Approximate values from a learned model for possibly hypothetical materials.

With ML-r²SCAN+rVV10, we obtain for RuO(NO3)2 (P21/c) an electron band mass of 8.3 m_0.
With an ML model of a dielectric-dependent hybrid + SOC, we obtain for the β-(Al₀.₆₂₅Ga₀.₃₇₅)₂O₃/β-(Al₀.₇₅Ga₀.₂₅)₂O₃ heterojunction on β-AlGaO₃(2̄01) (remark: this method failed a lab check) a conduction-band edge of β-Al₁.₅Ga₀.₅O₃ above that of β-Al₁.₂₅Ga₀.₇₅O₃ of 0.19 eV.
With ML-r²SCAN+rVV10 with HSE06 band edges, we obtain for P42/mnm GeO2(110) on P4/nmm SrHBr(001) a valence-band edge of GeO₂ above that of SrHBr of -2.28 eV.
Calculations on triclinic Hf₁₈H₁₆MnBr₅Al₄ (P1̄) with ML-r²SCAN+rVV10 (remark: without LO-TO splitting) yield a highest Γ-point phonon frequency of 1248 1/cm.
With ML-DFT (r2SCAN), we obtain for amorphous W₈₁Fe₁₃B₆ alloy (remark: a learned potential made the glass) an energy of formation ΔE_f of 0.34 eV per atom.
With ML-r²SCAN with HSE06 band edges, we obtain for an ErAu₂/SiGe (110) Schottky junction (remark: this method failed a lab check; 4f levels left out) an n-SBH of 0.66 eV.
Calculations on Lu vacancy in Lu3InSb6O21 (C2221) with ML-DD-RSH-CAM (remark: further charges may be stable) yield a donor level (+/0) above E_v of 2.05 eV.
Calculations on hexagonal Be₃Sn₂C₆O₁₈ (P6/mcc) with ML-r²SCAN, quasi-harmonic to first order yield a mean linear thermal expansion coefficient at room temperature from r2SCAN of 5.6 10⁻⁶/K.